Take the ML-estimated bulk modulus of PtO(SeO4) to be 32 GPa.
In contrast, Al3W7 has an ML-estimated incompressibility of 259 GPa.
At ambient conditions the ML-estimated bulk modulus of Na2V6Cu3Si3O25 is 68 GPa.
Correction: the ML-estimated bulk modulus B of FeCoO3 is 211 GPa.